ScReZnSn (space group F4̄3m) was studied in ML-r2SCAN, where its interband imaginary permittivity ε″ at 5 eV equals 10.3.
Fm-3m Al(100) on Ibam Ba2ZnAs2(010) was studied in ML-r2SCAN+rVV10 with HSE06 band edges (remark: this method failed a lab check), where its p-type barrier height equals 0.62 eV.